{"compound": "Tl2CaF4", "space_group": "I4/mmm", "method": "ML-DFT (r2SCAN)", "bulk modulus K [GPa]": 35.3}
{"compound": "Y2Sc2Ta11Ge26W", "space_group": "P21/c", "method": "ML-DFT-PBEsol", "bulk modulus K [GPa]": 150}
{"compound": "diamond(100) contacted by Ni3Sn4", "method": "ML-DFT (r2SCAN)", "interfacial energy σ [J/m²]": 4.23}
{"compound": "LuFeBC", "space_group": "Pm", "method": "ML-DFT (r2SCAN)", "shear modulus [GPa]": 98}
{"compound": "PbZr0.25Sn0.75O3/BiScO3, coherently strained to (001)-oriented Ba0.5Sr0.5Hf0.25Sn0.75O3", "method": "an ML model of a dielectric-dependent hybrid with spin–orbit coupling", "remark": "this method failed a lab check", "E_v(PbZr0.25Sn0.75O3) - E_v(BiScO3) [eV]": -0.14}
{"compound": "TiTe2O6", "space_group": "Pbcn", "method": "ML-hybrid DFT (HSE06)", "predicted band gap [eV]": 3.61}
{"compound": "La2FeCo2", "space_group": "Immm", "method": "ML-r2SCAN, quasi-harmonic to first order", "α_V/3 at 300 K (r2SCAN) [10⁻⁶/K]": 12.6}
{"compound": "Mg3CoRu2O9", "space_group": "P21", "method": "ML-r2SCAN+U", "average electron effective mass [mₑ]": 5.0}
{"compound": "Li3Ag(NO3)4", "space_group": "R32", "system": "neutral nitrogen vacancy (V_N), N-rich", "method": "ML-DFT (r2SCAN)", "defect formation enthalpy ΔH_f [eV]": 1.97}
{"compound": "monoclinic HfZrO4(001) [ferroelectric hafnia (100)] with a hexagonal InGaO3(11-20) overlayer", "method": "ML-r2SCAN+rVV10 with HSE06 band edges", "E_v(InGaO3) - E_v(HfZrO4) [eV]": 0.09}
{"compound": "ordered CsW1.5Mo1.5Te3", "space_group": "P-6", "method": "ML-r2SCAN+rVV10", "E_form [eV per atom]": -0.46}
{"compound": "ZnFeO(BO3)", "space_group": "Pmc21", "method": "ML-DFT (r2SCAN)", "high-frequency relative permittivity": 4.66}
{"compound": "AlAsP (18.75% P)/GaAsP (56.25% P), coherently strained to (110)-oriented Ge", "method": "ML-HSE06 with spin–orbit coupling", "remark": "this method failed a lab check", "E_v(AlAs0.8125P0.1875) - E_v(GaAs0.4375P0.5625) [eV]": -0.47}
{"compound": "Ta alloyed with Na (T = 650 K)", "method": "ML-DFT (r2SCAN)", "ΔG_seg at grain boundaries [eV]": -1.01}
{"compound": "C16H26N2S2", "space_group": "P-1", "method": "ML-r2SCAN+rVV10", "average electron effective mass [mₑ]": 3.9}
{"compound": "ordered GeTe0.2S1.8(110)", "space_group": "P-4", "method": "ML-DFT (r2SCAN)", "surface energy per unit area [J/m²]": 0.42}
{"compound": "Si–Ti–Y–O glass (17.1 at.% Si, 15.4 at.% Ti, 1 at.% Y and 66.5 at.% O)", "method": "ML-hybrid DFT (HSE06)", "remark": "a learned potential made the glass", "predicted energy gap including band tails [eV]": 4.47}
{"compound": "RhAl7F24", "space_group": "Pnnm", "method": "ML-DFT (r2SCAN)", "bulk modulus K [GPa]": 60}
{"compound": "Ti2Mn4InGa3N3", "space_group": "I4mm", "method": "ML-DFT (r2SCAN)", "shear modulus [GPa]": 71}
{"compound": "Al3NO6", "space_group": "P1", "method": "ML-GW (G₀W₀@HSE06)", "predicted band gap [eV]": 5.93}
{"compound": "monoclinic HfTe3(001) grown on hexagonal Ru7B3(0001)", "method": "ML-r2SCAN+rVV10", "remark": "this method failed a lab check", "work of separation per unit area [J/m²]": 2.26}
{"compound": "Ba4Ti3O10", "space_group": "I4/mmm", "method": "ML-DFT (r2SCAN)", "high-frequency relative permittivity": 5.38}
{"compound": "AlGaAs (12.5% Al)/HgZnS (12.5% Hg), coherently strained to (110)-oriented GaAs", "method": "ML-HSE06 with spin–orbit coupling", "remark": "this method failed a lab check", "E_c(Hg0.125Zn0.875S) - E_c(Al0.125Ga0.875As) [eV]": -0.33}
{"compound": "CdBeTe2(010)", "space_group": "Ibam", "method": "ML-r2SCAN+rVV10", "VBM depth below vacuum [eV]": 5.43}
{"compound": "rhombohedral SrCN2(01-12) with a cubic Ag3PO4(110) overlayer", "method": "ML-r2SCAN+rVV10 with HSE06 band edges", "E_v(Ag3PO4) - E_v(SrCN2) [eV]": -0.37}
{"compound": "hexagonal Al5C3N(0001) with an orthorhombic ZnSiN2(010) overlayer", "method": "ML-r2SCAN+rVV10 with HSE06 band edges", "E_v(ZnSiN2) - E_v(Al5C3N) [eV]": -1.16}
{"compound": "β-AlGaO3/β-Al1.5Ga0.5O3 on β-Al0.5In0.5GaO3(010)", "method": "an ML model of a dielectric-dependent hybrid with spin–orbit coupling", "remark": "this method failed a lab check", "E_v(β-AlGaO3) - E_v(β-Al1.5Ga0.5O3) [eV]": 0.15}
{"compound": "PdBi2–MoSSe monolayer (S side down) interface", "method": "ML-r2SCAN+rVV10 with HSE06 band edges", "remark": "this method failed a lab check", "Schottky barrier Φ_n [eV]": 0.19}
{"compound": "B–Hf–Si–O glass (16.2 at.% B, 15.9 at.% Hf, 4 at.% Si and 64 at.% O)", "method": "ML-r2SCAN+rVV10", "remark": "a learned potential made the glass", "elastic modulus [GPa]": 86}
{"compound": "carborundum (SiC)", "space_group": "P63mc", "system": "magnesium incorporated on the silicon sublattice (Mg_Si)", "method": "an ML model of the study of a defect (r2SCAN, against HSE06's band edges)", "remark": "further charges may be stable", "E_f(defect) at E_F = (E_V + E_C)/2 for the most favorable chemical potentials [eV]": 3.24}
{"compound": "Ra3Pd2Ge3(130)", "space_group": "Cmcm", "method": "ML-DFT (r2SCAN)", "surface energy per unit area [J/m²]": 0.51}
{"compound": "YBi15O24", "space_group": "Pm", "system": "native oxygen interstitial (O_i)", "method": "ML-r2SCAN with HSE06 band edges", "remark": "further charges may be stable", "(+/0) defect level above the top of the valence band [eV]": 0.71}